Estimated by a model fitted to DFT

compound	space group	system	theory	remark	result
wurtzite GaN	-	nearest-neighbour pair of the F-on-N substitution and Y substituting for Ga	surrogate HSE06	shallow levels aren't counted	transition level above valence band (+2/0) 2.54 eV
zinc-blende GaAs	-	1NN complex of substitutional W on the Ga site with Si occupying one Ga site	ML-HSE06	shallow levels aren't counted	transition level above valence band (+3/+2) 0.11 eV
polar orthorhombic HfO2	-	Ta_Hf-Ti_Hf pair	ML-HSE06	shallow levels aren't counted	ε(-6/-7) − E_V 6.05 eV
α-quartz SiO2	-	Re_Si-Fe_i pair	ML-predicted HSE06	shallow levels aren't counted	ε(+2/+1) referenced to the valence band edge 2.52 eV
HfZrO4	Pc	nearest-neighbor pair of a Zr vacancy and Ge at a Hf site, an ordered alloy	estimated HSE06	shallow levels aren't counted	transition level above valence band (-2/-4) 1.91 eV